monoclinic Y6FeTe2W [#5], migration of the W vacancy, path: the easiest by ML-r2SCAN on a learned potential's paths => barrier height for migration 2.37 eV
orthorhombic Hf2SiN [#71], interstitial N diffusion, path: the easiest by ML-r2SCAN on a learned potential's paths => barrier height for migration 1.06 eV
cubic Ti4CP3 [#221], migration of the P vacancy, path: the easiest by ML-r2SCAN on a learned potential's paths => barrier height for migration 2.44 eV
orthorhombic SnHgLi2Se4 [#31], migration of the Li vacancy, path: the easiest by ML-r2SCAN+rVV10 on a learned potential's paths => barrier height for migration 0.61 eV
tetragonal ordered Hg0.5Mg0.5Te [#115], migration of the Mg vacancy, ion charge: 2, path: the easiest by ML-HSE06 on a learned potential's paths => barrier height for migration 0.89 eV
cubic ordered Nb0.75Ta0.25N [#221], migration of the N vacancy, path: the easiest by ML-r2SCAN on a learned potential's paths => barrier height for migration 1.94 eV
orthorhombic Th3CeO8 [#47], migration of the Th vacancy, ion charge: 3, path: the easiest by ML-r2SCAN on a learned potential's paths => barrier height for migration 3.05 eV
CoIrGe4 [P4/mmm], Co migration by the vacancy mechanism, path: the easiest by ML-r2SCAN on a learned potential's paths => barrier height for migration 2.08 eV
B22C7 [P1], B migration by the vacancy mechanism, charge: 2, path: the easiest by ML-r2SCAN on a learned potential's paths => barrier height for migration 1.82 eV
cubic SnZn3O [#221], migration of the O vacancy, ion charge: -2, path: the easiest by ML-r2SCAN on a learned potential's paths => barrier height for migration 1.56 eV
monoclinic Sc2YLa5O12 [#14], migration of the Y vacancy, ion charge: 3, path: the easiest by ML-r2SCAN on a learned potential's paths => barrier height for migration 3.11 eV
N2O3 [R-3c], O migration by the vacancy mechanism, charge: -2, path: the easiest by ML-r2SCAN on a learned potential's paths => barrier height for migration 0.73 eV
willemite (Zn2SiO4), migration of the Zn vacancy, ion charge: 2, path: the easiest by ML-HSE06 on a learned potential's paths => barrier height for migration 0.71 eV
cubic Mn2Sc2O7 [#227], interstitial Sc diffusion, ion charge: 3, path: the easiest by ML-r2SCAN+U on a learned potential's paths => barrier height for migration 1.65 eV
trigonal Sn2In3Pb3SbO14 [#150], interstitial Pb diffusion, ion charge: 2, path: the easiest by ML-HSE06 on a learned potential's paths => barrier height for migration 0.39 eV
tetragonal BeMn2As2 [#137], migration of the Mn vacancy, ion charge: 3, path: the easiest by ML-r2SCAN on a learned potential's paths => barrier height for migration 0.87 eV